Approximate values: calculated results with some random noise added.

Note on Mg_Al-La_Al in corundum (aluminium oxide): pair binding energy for (La_Al–Mg_Al)•• formed from La_Al•• + Mg_Al× (energy released on pairing) with approximate hybrid DFT (HSE06) is about 0.41 eV.
Next is Cl_Te-Ag_Cd in zincblende cadmium(II) telluride, where approximate hybrid DFT (HSE06) puts the pair binding energy for neutral pair from neutral constituents (energy released on pairing) at about 2.4 eV.
For Se migration by the vacancy mechanism in InP (F-43m, zinc-blende, on P's site, paired with a vacancy of P, charge 0), the highest saddle-point energy for solute jumps expected from approximate DFT (r2SCAN) is 1.60 eV.
For reference, the approximate DFT (r2SCAN) lowest total energy found for defects 4.78 Å apart minus that of the nearest pair in the +2 charge state for F on O's site next to Si on In's site in bixbyite In2O3 (Ia-3) is about 1.0 eV.
At the approximate hybrid DFT (HSE06) level, the pair binding energy for neutral pair from neutral constituents (energy released on pairing) for Si_Hf-Sc_Hf in monoclinic hafnium dioxide is 1.01 eV.
If you need the electron Schottky barrier shift Δφ_Bn for P substituting for Si in plane 5 (site 1, 4 Si neighbors) at the a-Hf0.50Si0.50/Si interface, sample 2, approximate HSE06 with spin–orbit coupling gives about -0.64 eV.
In the approximate DFT (r2SCAN) description of Al migration by the vacancy mechanism in TaC (Fm-3m, rock-salt, on Ta's site, paired with a vacancy of Ta) (remark: The lowest form has the vacancy as far from the guest as the definition allows, so they may repel, and be kept together only by the definition), the highest saddle-point energy for solute jumps is 2.09 eV.
The approximate r2SCAN+rVV10 with HSE06 band edges number for the valence-band offset (BiTeI minus GeH) of GeH on BiTeI (remark: unreliable, as it has next to no gap; this method failed a lab check: barrier for holes) is about -1.54 eV.
Approximate HSE06 with spin–orbit coupling predicts the conduction-band offset (AlAs0.875P0.125 minus In0.25Ga0.75As) for In0.25Ga0.75As/AlAs0.875P0.125, pseudomorphic on GaAs(001) to be about 0.21 eV.
Here the conduction-band offset (AlF3 minus Nb2O5) for a rhombohedral aluminum fluoride (0001)/monoclinic niobium pentoxide (100) heterostructure is given by approximate r2SCAN+rVV10 with HSE06 band edges as about 4.07 eV.
For Mg on Ga's site next to Si on Ga's site in zinc-blende GaAs (F-43m), approximate hybrid DFT (HSE06) gives the pair binding energy for neutral pair from neutral constituents (energy released on pairing) as about 1.78 eV.
According to approximate r2SCAN+rVV10 with HSE06 band edges, the φ_Bn for P63/mmc WB2(0001) on P21/m ZrSe3(001) (remark: this method failed a lab check: a barrier's change between two metals on one substrate) equals 0.01 eV.
Based on approximate r2SCAN+rVV10 with HSE06 band edges, the φ_Bp for tetragonal dizirconium silicide (101) on orthorhombic Ge2ON2(110) (remark: this method failed a lab check: a barrier's change between two metals on one substrate) is estimated at about 3.14 eV.
With approximate HSE06 with spin–orbit coupling, the valence-band offset (Si0.28125Ge0.71875 minus Si0.96875Ge0.03125) for Si0.28125Ge0.71875/Si0.96875Ge0.03125, pseudomorphic on Si(001) is about 0.68 eV.
Here the conduction-band offset (In0.3125Al0.6875As0.25P0.75 minus Al0.3125Ga0.6875As) for Al0.3125Ga0.6875As/In0.3125Al0.6875As0.25P0.75, pseudomorphic on GaAs(001) is given by approximate HSE06 with spin–orbit coupling as about -0.35 eV.
The approximate r2SCAN+rVV10 with HSE06 band edges result for the valence-band offset (SnSe2 minus TiNBr) of the titanium nitride bromide/tin diselenide vdW heterojunction (remark: this method failed a lab check: barrier for holes) is about 0.15 eV.
Method: approximate DFT (r2SCAN); property: monovacancy formation energy; structure: vacancy-mediated vanadium diffusion on the Al sublattice in aluminium (Fm-3m, #225, fcc); value: about 0.75 eV.
In approximate hybrid DFT (HSE06), the 2D migration barrier in the (0 1 0) plane associated with vacancy-mediated In diffusion on the Hf sublattice in hafnium dioxide (Pca21, #29, polar orthorhombic, q=-5) (remark: The guest and the vacancy have formal charges of one sign, so they may repel, and be kept together only by the definition; The r2SCAN search in 96 sites also met a path whose top is at only about 2.2 eV) is 2.83 eV.
